# Approximate values from a learned model for real and hypothetical materials (not calculations)

[ML-DFT (r2SCAN)] Zr2AuBi3 (P-4m2): stiffness matrix element C12 = 81 GPa
[ML-r2SCAN+rVV10] PtP2O6 (C2): stiffness matrix element C12 = 35 GPa